Surrogate-model predictions

cubic GaAs (111)B on tetragonal BaTe3 (100) / estimated r²SCAN+rVV10 / interface separation energy: 0.69 J m⁻²
monoclinic HfS3 (001) on antiperovskite K3OI (110) / estimated r²SCAN+rVV10 / interface separation energy: 0.34 J m⁻²
A15 Cr3Si (111) on hexagonal InN (0001)A / estimated r²SCAN+rVV10 (remark: this method failed a lab check: work of separation) / interface separation energy: 3.64 J m⁻²
WC-type MoP (10-11) on cubic CaO (100) / estimated r²SCAN+rVV10 (remark: this method failed a lab check: work of separation) / interface separation energy: 1.13 J m⁻²